Machine-learning estimates, not calculations

Sc(0001) on Pt-ended PtCoO2(0001) (delafossite structure); estimated r²SCAN+rVV10 (remark: this method has passed no lab check, and failed one on pairs that react); interfacial cleavage energy: 7.01 J m⁻²